Estimated by a model fitted to DFT

crystal & theory & work of separation [J/m²] \\
\hline
Ti$_9$Se$_2$ (100) on LaMg$_2$ (110) & ML-r2SCAN+rVV10 & 2.33 \\
Fd-3m MgCu2(111) on Fm-3m DyH2(111) & ML-r2SCAN+rVV10 & 2.03 \\
LaZn$_5$ (10-10) on ZrSiSe (001) & ML-r2SCAN+rVV10 & 1.25 \\
PrB$_6$ (111) on Mo$_2$N (001) & ML-r2SCAN+rVV10 & 2.38 \\